Properties predicted by machine learning (not first-principles results):

Q: What does ML-DFT-r2SCAN give for intermetallic Sr₄AgZn (space group P4/mmm, tetragonal)?
A: The plasmonic quality factor −ε_1/ε_2 at 633 nm is 1.29.

Q: What does ML-r²SCAN+rVV10 give for Rb3Ce2SnS6 (space group C2/m)?
A: The ρ_0λ along the best axis is 111 ×10⁻¹⁶ Ω m².